compound & symmetry & functional & hole mass [m_e] \\
\hline
In$_{3}$MgSc$_{9}$Se$_{19}$ & #166 & ML-r2SCAN+rVV10 & 1.0 \\
PTO & #221 & ML-r2SCAN & 0.6 \\
CoO$_{7}$SeW & #14 & ML-r2SCAN+U & 11 \\
BaGaOP & #156 & ML-r2SCAN & 0.6 \\
AuLaRaSSe$_{2}$ & #63 & ML-r2SCAN+rVV10 & 0.8 \\
O$_{8}$Ta$_{2}$TiZn$_{2}$ & #15 & ML-r2SCAN+U & 8 \\
C$_{22}$H$_{28}$CuN$_{2}$O$_{10}$ & #2 & ML-r2SCAN+rVV10 & 22 \\
Co$_{2}$KLaO$_{8}$ & #119 & ML-r2SCAN+U & 6 \\
Br$_{7}$ClRb$_{16}$Te$_{4}$ & #11 & ML-r2SCAN+rVV10 & 5 \\
BaBiFeO$_{6}$Ti & #146 & ML-r2SCAN+U & 4 \\
TlHgPF6 & Cm & ML-r2SCAN+rVV10 & 0.8 \\
FrI₃Ti & C2/m, monoclinic & ML-r2SCAN+U+rVV10 & 9 \\
CaCrVO5 & C2/c & ML-r2SCAN+U & 3 \\
AlNaS$_{6}$Tb$_{2}$ & #43 & ML-r2SCAN & 2.7 \\
BrCs$_{2}$F$_{8}$H & #71 & ML-r2SCAN & 14 \\
HfRaSe$_{3}$ & #8 & ML-r2SCAN & 0.6 \\